Estimates, from a fitted model

# ML-estimated band-gap energy [eV]; ML-estimated H_V [GPa]; ML-estimated average volume per atom [Å³/atom]
BaBiCuS3 = 1.28 1.49 24
CoO6PtTa = 1.80 12.6 10.7
Si0.1Ge0.9C = 2.58 24.5 12.0
Cs3NaSrBH9 = 4.42 1.84 18.3
Bi2MnS4 = 0.82 1.35 24
STe4Tl4Yb2 = 0.76 1.29 32
Cu2GeSe0.9S2.1 = 1.47 3.20 19.4
Bi0.57Sb1.43Te3 = 0.16 0.60 32